Estimates, from a fitted model

Table. ML-estimated atomic volume [Å³ per atom].
Sr2LiScBi4O10: 15.45
SmFe4Cu3S12: 17.43
YPd4As2: 16.80
Zr2MnAgF11 [C2/m, no. 12]: 15.26
SrMo0.66W1.34P3O12: 13.30
Ca3Fe2O6: 12.43
RbCaV3Mn2H2O12: 12.85
NaMgAlO3 [P1, no. 1]: 12.05
Ce3Li15Mn2 [P4/mbm, no. 127]: 22.5
Na2H6SbO10: 10.49
Mn9Te5Pb6O30: 13.04
Rb3CaGaPF13: 15.75
GdBi2Rh2 [P4/nmm]: 21.8
Ni1.04Mn1.96As2O8: 12.16
HoMg2Si2: 20.1
Mg5Zr3F22: 13.89